NaNi₃(HPO₄)₂(PO₄) (C2/c) by ML-r²SCAN+U → mean electron effective mass 29 electron masses